Q: What does ML-r²SCAN give for non-crystalline MgAlTaSiOx (Mg:Al:Ta:Si = 59:18:18:5) (remark: a learned potential made the glass)?
A: The predicted bandgap energy with band tails included is 4.0 eV.

Q: What does ML-r²SCAN give for non-crystalline LaSiMgOx (La:Si:Mg = 54:39:7) (remark: a learned potential made the glass)?
A: The predicted bandgap energy with band tails included is 4.4 eV.

Q: What does ML-r²SCAN give for amorphous As95Sc5 oxynitride with 12% N (remark: a learned potential made the glass)?
A: The predicted bandgap energy with band tails included is 2.8 eV.

Task: estimate the ML-HSE result for non-crystalline As–Sb–S (24 at.% As, 16 at.% Sb and 60 at.% S) (remark: a learned potential made the glass).
Answer: predicted band gap excluding tail states 2.5 eV

Q: What does ML-r²SCAN give for non-crystalline Si-La-Y-O-N (cation ratio Si:La:Y = 58:26:16, N/(N+O) = 0.36) (remark: a learned potential made the glass)?
A: The predicted bandgap energy with band tails included is 3.3 eV.

Task: estimate the ML-HSE result for amorphous As25Ge12Se37Te26 (remark: a learned potential made the glass).
Answer: predicted band gap excluding tail states 1.8 eV

Q: What does ML-r²SCAN give for amorphous Sr39Si25Ta24Ti12 oxide (remark: a learned potential made the glass)?
A: The predicted bandgap energy with band tails included is 3.6 eV.

Q: What does ML-r²SCAN give for amorphous Al74La26 oxide (remark: a learned potential made the glass)?
A: The predicted bandgap energy with band tails included is 4.1 eV.